Approximate values: calculated results with some random noise added.

Approximate HSE06 with spin–orbit coupling predicts the barrier height for electrons going from the first layer to the second layer for the Ga0.5In0.5As/GaSb0.25As0.75 heterojunction grown on InP(001) to be -0.05 eV.
Checked the approximate HSE06 with spin–orbit coupling barrier height for electrons going from the first layer to the second layer for In0.125Ga0.875Sb/GaSb on InAs0.6875P0.3125(001) and got about 0.11 eV.
Method: approximate HSE06 with spin–orbit coupling; property: barrier height for electrons going from the first layer to the second layer; structure: the GaSb0.25As0.75/GaP0.375As0.625 heterojunction grown on GaAs(001); value: 0.2 eV.
Checked the approximate HSE06 with spin–orbit coupling barrier height for electrons going from the first layer to the second layer for the Cd0.8125Zn0.1875S/MgSe heterojunction grown on InP(001) and got about 1.11 eV.
The entry for the β-Al0.25In0.25Ga1.5O3/β-Ga2O3 heterojunction grown on β-Al0.5Ga1.5O3(−201) records the approximate dielectric-dependent hybrid with spin–orbit coupling barrier height for electrons going from the first layer to the second layer as 0.0 eV.
Based on approximate HSE06 with spin–orbit coupling, the barrier height for electrons going from the first layer to the second layer for In0.0625Ga0.9375As/Zn0.6875Mg0.3125Se on GaAs(110) (remark: this method failed a lab check: barrier for electrons) is estimated at about 0.33 eV.
Here the barrier height for electrons going from the first layer to the second layer for the Ge0.25Si0.75/Sn0.0625Si0.9375 heterojunction grown on Si(001) is given by approximate HSE06 with spin–orbit coupling as about -0.25 eV.
Within approximate HSE06 with spin–orbit coupling, the barrier height for electrons going from the first layer to the second layer for the InSb0.75As0.25/Al0.1875In0.8125Sb heterojunction grown on In0.8125Al0.1875Sb(001) (remark: a layer has next to no gap) comes to about 0.20 eV.
Approximate HSE06 with spin–orbit coupling barrier height for electrons going from the first layer to the second layer for the ZnSe0.875S0.125/Cd0.5625Zn0.4375S heterojunction grown on ZnSe(110): -0.48 eV.
The predicted barrier height for electrons going from the first layer to the second layer for In0.1875Ga0.8125As/Ge on Ge(110) (remark: this method failed a lab check: barrier for electrons), using approximate HSE06 with spin–orbit coupling, is about 0.18 eV.
The approximate dielectric-dependent hybrid with spin–orbit coupling barrier height for electrons going from the first layer to the second layer for the β-Ga2O3/β-Al0.75In0.5Ga0.75O3 heterojunction grown on β-Al0.75In0.5Ga0.75O3(−201) is about 0.2 eV.
For the barrier height for electrons going from the first layer to the second layer of the InAs/InP0.1875As0.8125 heterojunction grown on GaSb(001), approximate HSE06 with spin–orbit coupling yields about 0.09 eV.
